| Compound | Space group | System | Functional | Remark | Result |
|---|---|---|---|---|---|
| GeP | C2/m, No. 12 | Cu at an interstitial site (Cuᵢ), under the most favorable growth conditions for the defect | ML-r2SCAN+rVV10 with HSE06 band edges | further charges may be stable | formation energy for E_F in the middle of the band gap 1.17 eV |
| YbTl₂TePS₇ | C2/m, No. 12 | substitutional K on the Yb site (K(Yb)), under the most favorable growth conditions for the defect | ML-r2SCAN+rVV10 with HSE06 band edges | further charges may be stable | formation energy for E_F in the middle of the band gap 0.69 eV |
| Rb2PdF6 | Fm-3m | F vacancy, in the growth that favours it most | ML-r2SCAN with HSE06 band edges | further charges may be stable | formation energy for E_F in the middle of the band gap 0.64 eV |
| As₂MoO₆ | Aea2, No. 41 | Li at an interstitial site (Liᵢ) | an ML model of the study of a defect (r2SCAN, against HSE06's band edges) | further charges may be stable | ΔE_f of the defect at midgap under optimal growth conditions for its formation 0.03 eV |
| CaS | Fm-3m, No. 225 | substitutional F on the S site (F(S)), under the most favorable growth conditions for the defect | ML-r2SCAN with HSE06 band edges | further charges may be stable | formation energy for E_F in the middle of the band gap -0.48 eV |
| BaMn2SbP | Cmcm | interstitial P, in the growth that favours it most | ML-r2SCAN with HSE06 band edges | further charges may be stable | formation energy for E_F in the middle of the band gap 1.88 eV |
| BeTe | F-43m, No. 216 | H at an interstitial site (Hᵢ) | an ML model of the study of a defect (r2SCAN+rVV10, against HSE06's band edges) | further charges may be stable | ΔE_f of the defect at midgap under optimal growth conditions for its formation 1.96 eV |
| Tm2S3 | P21/m | Mg on Tm's site | an ML model of the study of a defect (r2SCAN, against HSE06's band edges, with one trapped carrier's self-interaction removed) | further charges may be stable | ΔE_f of the defect at midgap under optimal growth conditions for its formation 0.47 eV |